Within ML-DFT (r2SCAN), amorphous Sr16Se84 (remark: a learned potential made the glass) is found to have a static dielectric constant of 11.6. Within ML-r²SCAN with HSE06 band edges, PdTe/GaAs(001) (remark: this method failed a lab check) is found to have an electron barrier of 0.89 eV. Ni/N-terminated diamond(001) was studied in ML-r²SCAN with HSE06 band edges (remark: this method failed a lab check), where its electron barrier equals 3.25 eV. Within ML-r²SCAN+D3, amorphous As<sub>0.63</sub>Sb<sub>0.24</sub>Te<sub>0.07</sub>Ga<sub>0.06</sub> (remark: a learned potential made the glass) is found to have an estimated gap without tail states of 1.15 eV. Within ML-r²SCAN with hybrid band edges, Ta<sub>0.9</sub>Zr<sub>0.1</sub>O<sub>2.45</sub> deposited on 4H-SiC (remark: a learned potential made the glass; this method failed a lab check) is found to have an electron barrier of 0.34 eV. Within ML-DFT (r2SCAN), triclinic Pd<sub>6</sub>Ag<sub>2</sub>CuFe (space group P-1) is found to have a resistivity at 300 K of 6.9 μΩ cm. amorphous Te<sub>0.43</sub>S<sub>0.23</sub>Ge<sub>0.22</sub>Sb<sub>0.12</sub> was studied in ML-r²SCAN+D3 (remark: a learned potential made the glass), where its formation energy equals -0.07 eV/atom. Within ML-HSE06 with spin–orbit coupling, the Ge<sub>1−x</sub>Sn<sub>x</sub> (x = 0.125)/Si<sub>1−x</sub>Ge<sub>x</sub> (x = 0.6875) heterojunction, pseudomorphic on InP(001) (remark: this method failed a lab check) is found to have a hole barrier from the first layer into the second of 0.17 eV. Zn0.9375Mg0.0625S/In0.125Al0.25Ga0.625P on Zn0.75Mg0.25S(001) was studied in ML-HSE06 with spin–orbit coupling (remark: this method failed a lab check), where its electron barrier from the first layer into the second equals -0.13 eV. Within ML-DFT (r2SCAN), the (112) surface of ErCo2Be2 (space group I4/mmm) is found to have a work function of 3.97 eV. Mn6ZnGaAs2 (space group Fm-3m) was studied in ML-DFT (r2SCAN), where its estimated band gap equals 0.00 eV. Within ML-DFT (r2SCAN), amorphous Co<sub>0.69</sub>Te<sub>0.25</sub>W<sub>0.06</sub> (remark: a learned potential made the glass) is found to have a density of 8.76 g/cm³.